Surrogate-model predictions

| formula | space group | case | theory | result |
|---|---|---|---|---|
| InGaZnO4 | P2/m | one S atom in place of a host O atom in the first coordination shell of the In vacancy, an ordered alloy | ML-estimated HSE06 | fixed-charge binding energy for S_O(+2) + v_In(0) → S_O–v_In(+2) 4.9 eV |
| diamond | - | nearest-neighbour configuration of substitutional H on the C site and the Mg_C substitutional defect | surrogate HSE06 | binding energy at E_F = the valence band's top 6.07 eV |
| Hf0.5Zr0.5O2 in hafnia's polar orthorhombic form, with Hf and Zr in alternate (001) planes | - | single Hf vacancy paired with K occupying one Hf site at nearest-neighbour distance | surrogate HSE06 | charge-neutral pair binding energy 2.22 eV |
| c-In2O3 | - | Mg occupying one In site and a single N interstitial side by side | surrogate HSE06 | binding energy associated with Mg_In(-1) + N_i(+1) → Mg_In–N_i(0) 1.07 eV |
| zinc-blende SiGe | F-43m | fluorine interstitial beside substitutional aluminum on the germanium sublattice, an ordered alloy | surrogate HSE06 | binding energy for Al_Ge(-1) + F_i(+1) → Al_Ge–F_i(0) 1.06 eV |
| CuAu-I ordered InGaAs2 | P-4m2 | complex of Br in place of one As atom and the In vacancy, an ordered alloy | ML-estimated HSE06 | binding energy in the neutral charge state 2.57 eV |
| beta-Si3N4 | - | O interstitial beside an Al atom occupying a Si site | ML-HSE06 | pair binding energy (Al_Si(0) + O_i(0) → Al_Si–O_i(0)) 0.73 eV |
| wurtzite AlN | - | Sc on Al's site next to Sn on Al's site | ML-HSE06 | complex binding energy, Sc_Al(0) + Sn_Al(+1) → Sc_Al–Sn_Al(+1) -0.02 eV |
| β-Ga2O3 | - | Cl_O-W_Ga pair | surrogate HSE06 | defect-pair binding energy for Cl_O(+1) + W_Ga(0) → Cl_O–W_Ga(+1) 0.01 eV |
| h-BN | P63/mmc | single Cd atom replacing B and substitutional Si on the B site on neighbouring sites | ML-HSE06 | binding energy (positive if they attract) (Cd_B(0) + Si_B(+1) → Cd_B–Si_B(+1)) 0.55 eV |
| orthorhombic Si2N2O | - | nearest-neighbour configuration of an extra K atom between lattice sites and C occupying one O site | ML-predicted HSE06 | binding energy (positive if they attract) (Fermi level at the valence band's top) -0.31 eV |
| monoclinic ZrO2 | P21/c | nearest-neighbor pair of interstitial Mn and Te replacing an O atom | ML-HSE06 | complex binding energy, Te_O(0) + Mn_i(+3) → Te_O–Mn_i(+3) 0.64 eV |
| monoclinic HfO2 | - | Ca on Hf's site next to interstitial N | ML-predicted HSE06 | binding energy (positive if they attract) (Fermi level at the conduction band's bottom) -0.92 eV |
| B1 MgO | - | Ge replacing a Mg atom paired with a Ni_i interstitial | surrogate HSE06 | energy released by the reaction Ge_Mg(-1) + Ni_i(0) → Ge_Mg–Ni_i(-1) 1.09 eV |
| α-quartz SiO2 | - | Re-on-Si substitution next to a vacancy on the Si sublattice | surrogate HSE06 | binding energy (attraction positive) for Re_Si(0) + v_Si(-3) → Re_Si–v_Si(-3) 3.44 eV |
| wurtzite ZnO | - | complex of Hf substituting for Zn and Si substituting for Zn | ML-predicted HSE06 | binding energy (Fermi level at the valence band's top) -1.67 eV |
| quartz-type GeO2 | - | Mg_Ge-Cr_i complex | ML-estimated HSE06 | binding energy (positive if they attract) (Mg_Ge(-2) + Cr_i(+2) → Mg_Ge–Cr_i(0)) 4.08 eV |
| sapphire (Al2O3) | - | Se at a site normally held by O and a single Cu interstitial side by side | ML-estimated HSE06 | defect-pair binding energy for Se_O(0) + Cu_i(+2) → Se_O–Cu_i(+2) 0.59 eV |
| diamond cubic Si | Fd-3m | substitutional Pt on the Si sublattice next to interstitial Ni | ML-estimated HSE06 | complex binding energy, Pt_Si(0) + Ni_i(0) → Pt_Si–Ni_i(0) 0.53 eV |
| rutile TiO2 | - | complex of the Re_Ti substitutional defect and the Lu_Ti substitutional defect at nearest-neighbour separation | ML-estimated HSE06 | binding energy of the pair in charge state 0 0.15 eV |
| 4H-SiC | - | Bi_C-N_i pair | surrogate HSE06 | neutral-state association energy 1.55 eV |
| bulk 2H-MoS2 | - | Y on the Mo sublattice as a nearest neighbour of the Cl_S substitutional defect | ML-estimated HSE06 | energy gain upon Cl_S(+1) + Y_Mo(-2) → Cl_S–Y_Mo(-1) 1.42 eV |
| CaF2 | Fm-3m | complex of Mg at a Ca site and an extra, interstitial Li atom | ML-predicted HSE06 | pair binding energy (Mg_Ca(0) + Li_i(+1) → Mg_Ca–Li_i(+1)) 0.38 eV |
| Cu2O | Pn-3m | single Na interstitial immediately neighbouring one Ti atom in place of a host Cu atom | surrogate HSE06 | Fermi-level-dependent binding energy at the conduction band's bottom 0.72 eV |
| wurtzite GaN | - | Mn_Ga-Na_i complex | estimated HSE06 | binding energy for Mn_Ga(+1) + Na_i(+1) → Mn_Ga–Na_i(+2) -0.22 eV |
| wurtzite BeO | P63mc | B at a Be site next to a Cl atom at an interstitial site | surrogate HSE06 | fixed-charge binding energy (q = +1) 0.97 eV |
| 2H-WS2 | P63/mmc | substitutional Al on the W sublattice paired with a C_S substitution | ML-predicted HSE06 | binding energy (positive if they attract) (Fermi level at the valence band's top) 0.35 eV |
| bulk 2H-WSe2 | - | first-neighbour pair formed by substitutional Si on the W site and a single In atom replacing W | ML-estimated HSE06 | reaction energy gain for In_W(-1) + Si_W(-1) → In_W–Si_W(-2) 0.07 eV |
| germanium | - | Pt on Ge's site next to Te on Ge's site | ML-HSE06 | association energy for Pt_Ge(0) + Te_Ge(+2) → Pt_Ge–Te_Ge(+2) 0.63 eV |
| ZB InP | - | Na on In's site next to interstitial H | ML-estimated HSE06 | energy gain upon Na_In(-2) + H_i(+1) → Na_In–H_i(-1) 1.3 eV |
| litharge-type SnO | - | complex of the Ba_Sn substitutional defect and the Hf_Sn substitutional defect at nearest-neighbour separation | ML-estimated HSE06 | binding energy of the pair in charge state 0 0.01 eV |
| zinc-blende GaP | F-43m, #216 | vanadium interstitial complexed with an arsenic-on-gallium substitution | surrogate HSE06 | pair binding energy (n-type limit, E_F = E_c, > 0 is attractive) 0.92 eV |